Y2PbSe2S2 in P1, (-111) surface by ML-RPBE => RPBE adsorption energy of N 1.54 eV
Sc2MgO in R3m, (11-20) surface by ML-r2SCAN meta-GGA => surface energy per unit area 1.15 J/m2